Estimates for ideal, clean interfaces

formula	functional	remark	work of separation W_sep [J m-2]
interface between Li (110) and ilmenite-structured ZnTiO3 (10−14)	ML-predicted r2SCAN+rVV10	this method failed a lab check: a work of adhesion's change between two substrates	1.92
Hf2S (0001)/MoN (11-20)	ML-predicted r2SCAN+rVV10	-	4.64
AgBr (111)/CaIn2P2 (0001)	ML-predicted r2SCAN+rVV10	-	0.96
SiO2 (101) [I-42d]/Na3P (10-10)	ML-predicted r2SCAN+rVV10	-	2.31
PtSn2 (111)/ThN (111)	ML-predicted r2SCAN+rVV10	-	2.46
Pm-3n Mo3Si(111) on Fm-3m LaH2(111)	ML-predicted r2SCAN+rVV10	-	2.83
P63/mcm Zr5Si3(0001) on P-3m1 HfTe2(0001)	ML-predicted r2SCAN+rVV10	-	1.56
Ni3Sn4 (100)/GaAs (100)	ML-predicted r2SCAN+rVV10	this method failed a lab check: work of separation	1.77
Fm-3m YB12(110) on Pnma CaTiO3(100)	ML-predicted r2SCAN+rVV10	this method failed a lab check: work of separation	2
Zn (0001)/Ag2GeS3 (100)	ML-predicted r2SCAN+rVV10	this method failed a lab check: work of separation	0.7
Sn(100) on MgWO4(010) (wolframite structure)	ML-predicted r2SCAN+rVV10	this method failed a lab check: a work of adhesion's change between two substrates	0.37
CuMnAs (100)/CoSi (100)	ML-predicted r2SCAN+rVV10	-	2.64
interface between Mg (0001) and GeO2 (101) (rutile type)	ML-predicted r2SCAN+rVV10	this method failed a lab check: a work of adhesion's change between two substrates	3.19
F-43m AlP(110) on Pnma NdRhO3(100)	ML-predicted r2SCAN+rVV10	-	2.5
Pt2Si3 (10-10)/AlP (100)	ML-predicted r2SCAN+rVV10	this method failed a lab check: work of separation	2.1
Pm-3m SrTiO3(100) on I4/mmm Cs2HgO2(001)	ML-predicted r2SCAN+rVV10	-	0.38
Ca3WO6 (010)/CeO2 (110)	ML-predicted r2SCAN+rVV10	-	1.41
Hf2Si (211)/Er (0001)	ML-predicted r2SCAN+rVV10	-	2.89
TiAl (101)/CuInS2 (110)	ML-predicted r2SCAN+rVV10	this method failed a lab check: work of separation	2.05
Nb2Se (100)/Ca3SiO (100)	ML-predicted r2SCAN+rVV10	this method failed a lab check: work of separation	1.12
RbDyS2 (0001)/MgO (100)	ML-predicted r2SCAN+rVV10	-	0.16
VNi3 (101)/MnPd (101)	ML-predicted r2SCAN+rVV10	-	4.33
IrO2 (110)/SrTiO3 (110)	ML-predicted r2SCAN+rVV10	this method failed a lab check: work of separation	1.36
P6/mmm BaAg5(11-21) on Fm-3m KBr(100)	ML-predicted r2SCAN+rVV10	this method failed a lab check: work of separation	0.38
Hf (0001)/ZrB2 (11-20)	ML-predicted r2SCAN+rVV10	-	4.78
AlTi4N3 (0001)/Sb2Te2Se (0001)	ML-predicted r2SCAN+rVV10	this method failed a lab check: work of separation	2.4
interface between CuAu (101) and orthorhombic perovskite-structured NaTaO3 (010)	ML-predicted r2SCAN+rVV10	this method failed a lab check: a work of adhesion's change between two substrates	0.63
body-centered cubic W (110)/Mo2GaC (0001)	ML-predicted r2SCAN+rVV10	-	6.01
Zr (0001)/CoAsS (120)	ML-predicted r2SCAN+rVV10	this method failed a lab check: work of separation	3.85
Pm-3m Ti3AlN(110) on P63/m Ti3Se4(10-10)	ML-predicted r2SCAN+rVV10	-	2.69
Cu (111)/TmIn3 (110)	ML-predicted r2SCAN+rVV10	-	2.29
Fm-3m LaH2(111) on Cmcm YSi(010)	ML-predicted r2SCAN+rVV10	-	1.16